These calculated values have been blurred a little, so none is exact

formula; symmetry; case; theory; +1/0 level relative to the VBM [eV]
HfO2; Pca21; F at a site normally held by O and substitutional N on the O site side by side; approximate HSE06; 1.41